Neural-network predictions for known or invented materials (not calculations)

When MoV14In in Cmmm is calculated with ML-r2SCAN, the electronic DOS at the Fermi energy is 1.15 per eV per atom.
We ran ML-r2SCAN+rVV10 with HSE06 band edges on Sb (0001) on La2O2S (0001) (remark: this method failed a lab check) and found that its p-type Schottky barrier is 1.58 eV.
We ran ML-HSE06 on Ga5Si2Po5Ge3 in P4/mmm and found that its magnetic moment is 0.000 μB per atom.
When KHSiO3 in P2_1/c is calculated with ML-r2SCAN+rVV10 and r2SCAN, the polaronic binding energy of a conduction electron is 190 meV.